Compound & Space group & Functional & Atomization energy per atom [eV atom⁻¹] \\
\hline
Ge40Al39 & I-4, No. 82 & ML-r2SCAN & 3.82 \\
K2AgAlP2 & Ibam, No. 72 & ML-r²SCAN+rVV10 & 3.20 \\
ordered Ta0.5Nb0.5Si2 & P-3m1, No. 164 & ML-r2SCAN & 5.90 \\
Li3ReN3 & P21/c, No. 14 & ML-r2SCAN & 4.47 \\
LaSb3S6 & P21/m, No. 11 & ML-r²SCAN+rVV10 & 4.00 \\
MgBe4Y2Ge2N8 & P2/c & ML-r2SCAN & 5.25 \\
Ti6MoPd & I4/mmm, No. 139 & ML-r2SCAN & 4.87 \\
BaSr6Ag2 & C2/m, No. 12 & ML-r2SCAN & 2.17 \\
TiNb6Ga & Amm2, No. 38 & ML-r2SCAN & 5.89 \\
W2IrPt5 & Amm2, No. 38 & ML-r2SCAN & 6.71 \\
SrZnCu3Ni8 & Pm, No. 6 & ML-r2SCAN & 4.02 \\
BiCu4N4 & P4/mmm & ML-r²SCAN+rVV10 & 3.83 \\
YGaCu2Ag2 & I4mm, No. 107 & ML-r2SCAN & 3.63 \\
RhMnAu & Fm-3m, No. 225 & ML-r2SCAN & 4.26 \\
ScZn2Mg & P4/mmm, No. 123 & ML-r2SCAN & 2.45 \\
Ba5Si2S3 & C2/m, No. 12 & ML-r2SCAN & 4.46 \\
Hf3B5Bi & P-6m2 & ML-r2SCAN & 6.67 \\
CdZn2O4 & Cmce, No. 64 & ML-r²SCAN+rVV10 & 3.50 \\
Y5Pt6 & Cmmm, No. 65 & ML-r²SCAN+rVV10 & 6.49 \\
ZnBiPu & P1, No. 1 & ML-r²SCAN+rVV10 & 3.08 \\
Gd2Rh2Hg & P4/mbm & ML-r²SCAN+rVV10 & 4.94 \\
Sc4SnC2P & P-6m2 & ML-r2SCAN & 5.65 \\
Ta7Nb4Au4S & P63/mmc, No. 194 & ML-r2SCAN & 6.44 \\
Ca2La9Y2In2Ga9 & Cmmm, No. 65 & ML-r2SCAN & 3.87 \\
ordered Ti3Ga0.25Al0.75 & Pmmm, No. 47 & ML-r2SCAN & 4.63 \\
NiAgCu & P4/nmm, No. 129 & ML-r2SCAN & 3.72 \\
Ca2Pd4AgTe3 & P-4m2 & ML-r2SCAN & 3.74 \\
CeThSe4 & P4/mmm, No. 123 & ML-r2SCAN & 5.32 \\
Sc4RhCu & F-43m, No. 216 & ML-r2SCAN & 4.69 \\
LaYb2Ga2GeP8 & R3m, No. 160 & ML-r2SCAN & 3.99 \\
CH2PdI & Pna21, No. 33 & ML-r²SCAN+rVV10 & 3.75 \\
MnAg9Sb3RuO13 & P3m1, No. 156 & ML-r²SCAN+rVV10 & 3.99 \\